According to ML-r2SCAN, AuAgIn2Y2 (100) in I-4, tetragonal has a surface energy of 1.14 J/m². According to an ML model of a dielectric-dependent hybrid with spin–orbit coupling, the β-In0.25Ga1.75O3/β-Al0.25In0.25Ga1.5O3 heterojunction on a (−201) β-AlGaO3 substrate (remark: this method failed a lab check) has an electron barrier from the first layer into the second of 0.16 eV. At the ML-r2SCAN level, an amorphous SiO2/HfO2 stack with an oxide layer whose cations are 75% scandium and 25% phosphorus (remark: a learned potential made the glass; this method failed a lab check; the HfO2 is largely crystalline) shows a threshold shift of -0.200 V. At the ML-HSE06 level, SmZrO2N in Pmn21 (remark: 4f levels left out) shows a predicted band gap of 3.73 eV. At the ML-r2SCAN+rVV10 level, Pm-3m SmRh(100) on top of Cmcm CaTeO4(010) (remark: this method failed a lab check) shows a work of separation of 4.25 J/m². At the ML-r2SCAN level, PbMoNb2La3O12 in R3m, rhombohedral shows an electron effective mass of 2.00 electron masses. According to ML-r2SCAN+rVV10 with HSE06 band edges, Pm-3m TbMg(100) on P3121 GeO2(10-10), fit 4 (remark: this method failed a lab check; 4f levels left out) has an electron barrier of 0.28 eV. According to ML-r2SCAN, the 4H-SiC(000-1)–Ca5Ge3 interface has an interface energy of 1.59 J/m².